Crystal	Space group	Theory	Highest zone-center longitudinal optical phonon frequency [cm^-1]
La2Zn3P4	P63/mmc	ML-r²SCAN+rVV10	345
SrSc10O15	Cmce	ML-r²SCAN+U	697
Ca2Ba3O5	Cmmm	ML-r2SCAN	515
orthorhombic NiSc2GeO6	Fmm2	ML-r2SCAN	766
CuZn14PbO16	P4/mmm	ML-r2SCAN	572
triclinic SnHgF6	P-1	ML-r²SCAN+U	630
cubic Ra4TiP4	P-43n	ML-r²SCAN+rVV10	376
orthorhombic MgCu3InSe4	Ama2	ML-r2SCAN	310
orthorhombic LiMnVO4	Pnma	ML-r²SCAN+U	928
rhombohedral SnCl2Hg3S3	R3	ML-r²SCAN+rVV10	347
triclinic Sr2MgFe(CO3)4	P-1	ML-r²SCAN+U	1611
monoclinic C2F2N8O3Mg	C2/c	ML-r²SCAN+rVV10	1921
monoclinic Ho3TaNb2O12	P2/c	ML-r2SCAN	878
tetragonal Ba2SrSn3F12	I41md	ML-r²SCAN+U	474
trigonal Zn5TeSe4	P3m1	ML-r²SCAN+rVV10	249
monoclinic Bi2Te3 (bismuth telluride)	P21/m	ML-r²SCAN+rVV10	149
orthorhombic Li2ZnO2	Immm	ML-r2SCAN	702
KPbVO4	Pnma	ML-r2SCAN	912
orthorhombic Ho(OLi)3	Fmmm	ML-r2SCAN	732
trigonal Li8Si7GeN8O8	P3m1	ML-r2SCAN	1109
Cs2GeSe4	C2/m	ML-r²SCAN+rVV10	336
rhombohedral Na3Sc3SnSe8	R-3m	ML-r²SCAN+rVV10	288
monoclinic IrSiS	P21/c	ML-r²SCAN+rVV10	530
monoclinic ZnGeAsP	Cc	ML-r2SCAN	382